Approximate values from a learned model for real and hypothetical materials

| Compound | Symmetry | Case | Theory | Ionization potential [eV] |
|---|---|---|---|---|
| GeIrAs | P21/c | (1 0 0) surface plane | ML-r2SCAN+rVV10 | 5.17 |